Predictions of a model fitted to DFT (not first-principles results).

According to ML-r2SCAN+rVV10, F-43m YNiSb(100) on P-3m1 HfTe2(0001) (remark: this method failed a lab check) has a work of interfacial separation of 1.0 J m-2.